{"formula": "Zr9Ge2Pd6S26", "sg": "#198", "xc": "ML-DFT-r2SCAN", "band gap pressure coefficient [meV/GPa]": -16}
{"formula": "NbMgPO6", "sg": "#102", "xc": "ML-DFT-r2SCAN", "band gap pressure coefficient [meV/GPa]": 3}
{"formula": "Lu2BaO4", "sg": "#4", "xc": "ML-DFT-r2SCAN", "band gap pressure coefficient [meV/GPa]": -5}
{"formula": "Pt9Os2Bi6Ba6O38", "sg": "#2", "xc": "ML-DFT-r2SCAN", "band gap pressure coefficient [meV/GPa]": -1}
{"formula": "MgPtF6", "sg": "R-3m", "xc": "ML-DFT-r2SCAN", "band gap pressure coefficient [meV/GPa]": 26}
{"formula": "Cu2BeO2", "sg": "#15", "xc": "ML-DFT-r2SCAN", "band gap pressure coefficient [meV/GPa]": -7}
{"formula": "ScSbS3", "sg": "Pnma", "xc": "ML-r2SCAN+rVV10", "band gap pressure coefficient [meV/GPa]": -54}
{"formula": "BaCdSeF6", "sg": "P312", "xc": "ML-DFT-r2SCAN", "band gap pressure coefficient [meV/GPa]": 22}
{"formula": "RaMn3P3O12", "sg": "#74", "xc": "ML-r2SCAN+U", "band gap pressure coefficient [meV/GPa]": 12}
{"formula": "TiLaAgO4", "sg": "#129", "xc": "ML-DFT-r2SCAN", "band gap pressure coefficient [meV/GPa]": 11}
{"formula": "B12H13CdNSe6Te2", "sg": "#4", "xc": "ML-r2SCAN+rVV10", "band gap pressure coefficient [meV/GPa]": -85}
{"formula": "CdNi2O3", "sg": "#164", "xc": "ML-DFT-r2SCAN", "band gap pressure coefficient [meV/GPa]": 17}
{"formula": "Cu2NbLa3Sr2SeO10", "sg": "#8", "xc": "ML-DFT-r2SCAN", "band gap pressure coefficient [meV/GPa]": 4}
{"formula": "RbBMoBrO7", "sg": "#2", "xc": "ML-DFT-r2SCAN", "band gap pressure coefficient [meV/GPa]": -9}
{"formula": "Mg2Zn2SnO5", "sg": "P21/c", "xc": "ML-DFT-r2SCAN", "band gap pressure coefficient [meV/GPa]": -15}
{"formula": "Ga2Ta3MgF19", "sg": "#65", "xc": "ML-r2SCAN+rVV10", "band gap pressure coefficient [meV/GPa]": -225}
{"formula": "Tl11AlPb2O22", "sg": "#38", "xc": "ML-r2SCAN+U", "band gap pressure coefficient [meV/GPa]": 21}
{"formula": "HLa2VO6", "sg": "#2", "xc": "ML-DFT-r2SCAN", "band gap pressure coefficient [meV/GPa]": -35}
{"formula": "TeCa2NiO6", "sg": "#146", "xc": "ML-r2SCAN+U", "band gap pressure coefficient [meV/GPa]": 35}
{"formula": "AgLaO2", "sg": "#166", "xc": "ML-DFT-r2SCAN", "band gap pressure coefficient [meV/GPa]": 13}
{"formula": "C17H22N2O2", "sg": "#1", "xc": "ML-r2SCAN+rVV10", "band gap pressure coefficient [meV/GPa]": -75}
{"formula": "Sr4OSe3", "sg": "#25", "xc": "ML-r2SCAN+rVV10", "band gap pressure coefficient [meV/GPa]": -33}
{"formula": "Sr10(O2)(SeO4)6", "sg": "P-3", "xc": "ML-DFT-r2SCAN", "band gap pressure coefficient [meV/GPa]": 0}
{"formula": "V2MnMgO6", "sg": "#15", "xc": "ML-r2SCAN+U", "band gap pressure coefficient [meV/GPa]": -13}
{"formula": "CrIn2Sb3O12", "sg": "Cmc21", "xc": "ML-r2SCAN+U", "band gap pressure coefficient [meV/GPa]": 29}
{"formula": "SeO", "sg": "#19", "xc": "ML-DFT-r2SCAN", "band gap pressure coefficient [meV/GPa]": -135}
{"formula": "AgPrS2", "sg": "#109", "xc": "ML-DFT-r2SCAN", "remark": "4f levels left out", "band gap pressure coefficient [meV/GPa]": -5}
{"formula": "KVTeO5", "sg": "P21/c", "xc": "ML-DFT-r2SCAN", "band gap pressure coefficient [meV/GPa]": -24}
{"formula": "Cu3LuHg2O6", "sg": "#123", "xc": "ML-DFT-r2SCAN", "band gap pressure coefficient [meV/GPa]": 16}
{"formula": "TiLaNaS4", "sg": "#129", "xc": "ML-DFT-r2SCAN", "band gap pressure coefficient [meV/GPa]": -17}
{"formula": "ZnSr2BaO4", "sg": "#63", "xc": "ML-DFT-r2SCAN", "band gap pressure coefficient [meV/GPa]": 40}